Estimates, from a fitted model

For each compound: ML-estimated thermal conductivity [W/(m K)]; ML-estimated volume modulus [GPa]; ML-estimated melting temperature [kelvin]; ML-estimated θ_D [kelvin]
RbNa2As: 1.08 21.8 907 221
RbGdTe4O12: 1.70 73 1263 304
SmNdO3: 2.08 143 2459 391
YCs2KCl6: 0.82 17.9 1131 179
CsBaF3: 1.55 36.6 1282 220
Al2Eu5P6: 2.02 59 1729 283
Fe2HoHO5: 3.98 154 1549 465
Cs0.05Rb0.95CaF3: 2.71 49.8 1389 363